Calculated results with some random noise added

Calculations on a niobium atom occupying a hafnium site paired with a V_Hf vacancy in monoclinic HfO2 (P21/c) with approximate HSE06 (remark: Nb_Hf–v_Hf(-4) may not be converged; Nb_Hf–v_Hf can rearrange into a lower defect) yield an energy of the -3/-4 transition below the conduction band bottom of 0.66 eV.